Machine-learning estimates, not calculations

compound  functional  remark  work of separation [J/m²]
bcc W(100)/tetragonal CuAl2(211) junction  ML-r2SCAN+rVV10  -  4.53
orthorhombic Co2Si(001)/cubic V3Si(100) junction  ML-r2SCAN+rVV10  -  4.43
trigonal SrMg2Bi2(0001)/trigonal BaMg2P2(0001) junction  ML-r2SCAN+rVV10  -  0.81
antiperovskite Ti3InN(111)/fcc Al(111) junction  ML-r2SCAN+rVV10  -  2.95
CaCu5-type YCo5(0001)/orthorhombic VB(111) junction  ML-r2SCAN+rVV10  -  4.91
cubic LaSb(100)/WC-type ZrTe(11-20) junction  ML-r2SCAN+rVV10  -  0.98
hexagonal WC(10-10)/L12 NbRh3(110) junction  ML-r2SCAN+rVV10  -  4.91
hexagonal Pt2Si3(10-10)/tetragonal ZrAl3(001) junction  ML-r2SCAN+rVV10  -  2.58
Fm-3m Au(111) on P-3m1 Cs2PtC2(10-10)  ML-r2SCAN+rVV10  this method failed a lab check: work of separation  0.61
L12 Ni3Si(100)/InSe(0001) [P-6m2] junction  ML-r2SCAN+rVV10  this method failed a lab check: work of separation  1.52
orthorhombic AuSn4(001)/tetragonal Hf3Si2(100) junction  ML-r2SCAN+rVV10  -  2.55
cubic InSb(100)/cubic BaSnO3(100) junction  ML-r2SCAN+rVV10  -  1.09
Fm-3m VH2(111) on I41md NbP(103)  ML-r2SCAN+rVV10  -  2.14
monoclinic TiS3(001)/scheelite CaWO4(001) junction  ML-r2SCAN+rVV10  -  0.25
P42/n Nb3Si(100) on P-421m BaSe3(100)  ML-r2SCAN+rVV10  this method failed a lab check: work of separation  2.88
Pm-3m ZrRu(100) on P-3m1 PtSe2(0001)  ML-r2SCAN+rVV10  -  2.67
fcc Al(111)/hexagonal MoC(10-10) junction  ML-r2SCAN+rVV10  -  3.77
hexagonal Mg(10-11)/hexagonal Hf(10-11) junction  ML-r2SCAN+rVV10  -  2.8
orthorhombic Hf3AlN(021)/CrB-type NiB(010) junction  ML-r2SCAN+rVV10  -  4.14
perovskite CaSnO3(001)/tetragonal ZnF2(100) junction  ML-r2SCAN+rVV10  -  2.03
Zn(0001)/corundum-type In2O3(0001) stack  ML-r2SCAN+rVV10  this method failed a lab check: a work of adhesion's change between two substrates  1.27
monoclinic Pd7Se2(001)/fcc Th(100) junction  ML-r2SCAN+rVV10  -  4.08
Pnma YFeO3(100) on Pnma GeSe(001)  ML-r2SCAN+rVV10  -  0.77
trigonal Zr5Te6(10-10)/rhombohedral PtTe(0001) junction  ML-r2SCAN+rVV10  -  0.49